Surrogate-model predictions

P-3m1 Sm2O2Se(01-11) on F-43m ZnSe(110) by ML-predicted r2SCAN+rVV10 -> ideal work of separation (W_sep) 0.49 J m⁻²